formula  symmetry  functional  result
ErCo2Ga2  P21  ML-r²SCAN  plasma energy 1.80 eV
monoclinic CoCu₃NbRh₂Si₂  P2₁/c, no. 14  ML-r²SCAN  plasma energy 2.52 eV
monoclinic AuBa₅Pd  C2/c, no. 15  ML-r²SCAN  plasma energy 1.55 eV
cubic Au₃Ge  Pm-3m, no. 221  ML-r²SCAN  plasma energy 6.59 eV
Mg6Ni6In  Immm  ML-r²SCAN  plasma energy 4.02 eV
monoclinic Al₄Ba₅IrPdZn₁₂  C2/m, no. 12  ML-r²SCAN  plasma energy 2.78 eV
Fe5CoAl6  P42/mnm  ML-r²SCAN  plasma energy 2.50 eV
rhombohedral Be₃In₃O₆Pd  R-3m, no. 166  ML-r²SCAN  plasma energy 3.24 eV
rhombohedral AgRhZr₆  R-3, no. 148  ML-r²SCAN  plasma energy 3.03 eV
tetragonal Mg₂PtSi₂  P4/mbm, no. 127  ML-r²SCAN  plasma energy 4.14 eV
rhombohedral Au₃Ba₈Pd  R-3m, no. 166  ML-r²SCAN+rVV10  plasma energy 2.34 eV
tetragonal BiO₂₀PaSr₃Ta₁₁  I-4m2, no. 119  ML-r²SCAN  plasma energy 1.73 eV
Pt2CoSi  C2/m  ML-r²SCAN  plasma energy 3.45 eV
Ti4AuSiC2  P-6m2  ML-r²SCAN  plasma energy 3.43 eV
hexagonal NiRe₃  P6₃/mmc, no. 194  ML-r²SCAN, from the Fermi surface  average unscreened plasma frequency 4.90 eV
trigonal BaCu₆Sb₂Sn₇  P-3m1, no. 164  ML-r²SCAN, from the Fermi surface  average unscreened plasma frequency 4.39 eV
tetragonal CuPd₉Sc₂  P4/mmm, no. 123  ML-r²SCAN  plasma energy 3.93 eV
tetragonal Al₄FePd₃  P4/mmm, no. 123  ML-r²SCAN  plasma energy 5.13 eV
orthorhombic Ba₃Pd₄Sr₃  Amm2, no. 38  ML-r²SCAN  plasma energy 1.62 eV
hexagonal AgPtZn  P-62m, no. 189  ML-r²SCAN  plasma energy 6.08 eV
hexagonal Rh₃Sn  P6₃/mmc, no. 194  ML-r²SCAN  plasma energy 3.82 eV
orthorhombic LaRh₂Zr₂  Cmcm, no. 63  ML-r²SCAN  plasma energy 3.27 eV
tetragonal CrPt₂YZr  I-4m2, no. 119  ML-r²SCAN  plasma energy 2.85 eV
monoclinic Ca₂In₃Zn  Cm, no. 8  ML-r²SCAN  plasma energy 3.79 eV